Surrogate-model predictions for possibly hypothetical materials (not first-principles results)

amorphous Si91B9 at 2.324 g/cm³; ML-r2SCAN+rVV10 (remark: a learned potential made the glass); formation energy relative to the pure elements: 0.30 eV atom⁻¹